Values estimated by a neural network (not simulated directly)

With ML-hybrid DFT (HSE06), we obtain for a Mg(Y) center in YAgTe2 [P-421m, no. 113] (remark: further charges may be stable) an acceptor ionization energy (1−/0) of 0.01 eV. Calculations on the (001) surface of YMgSc2N4 [Imma] with ML-DFT (r2SCAN) yield a surface energy γ of 1.04 J/m^2. With ML-r2SCAN with HSE06 band edges, we obtain for the LaZn/Si(110) interface (remark: this method failed a lab check) an n-type Schottky barrier of 0.44 eV. With ML-HSE06+D3, we obtain for TlLa3P4S16 [P-4] a predicted energy gap of 2.25 eV. With ML-DFT (r2SCAN), we obtain for the a-HfO2/crystalline Ir3Hf interface, with 2 interfacial O atoms per nm² (remark: a learned potential made the glass; this method failed a lab check) a metal gate effective work function of 4.57 eV. Calculations on Te2PdIn4Zr3 [P-4m2, no. 115] with ML-DFT (r2SCAN) yield a plasma frequency of 2.71 eV. With ML-DFT (r2SCAN), we obtain for UCo2In [P21/m] a compression modulus of 103 GPa. With ML-DFT (r2SCAN), we obtain for PZn8 [I4/mmm, no. 139] a plasma frequency of 7.39 eV. Calculations on Mo46B47Al7 glass with ML-DFT (r2SCAN) (remark: a learned potential made the glass) yield a density of 7.65 g cm⁻³. Calculations on the (103) surface of SrMg4Sc2Si2O12 [Imma, no. 74] (from the bulk band edges) with ML-DFT (r2SCAN) yield an ionisation energy of 6.16 eV. Calculations on diffusion of interstitial Hf in Be2HfO4 [C222, no. 21] (ion charge: 2, path: the easiest) with ML-r2SCAN on a learned potential's paths yield an activation energy for migration of 1.90 eV. With ML-r2SCAN with hybrid band edges, we obtain for amorphous Hf0.8Al0.2O1.9 on InAlAs2 (remark: a learned potential made the glass; this method failed a lab check) a conduction band offset of the insulator with respect to the semiconductor of 1.93 eV.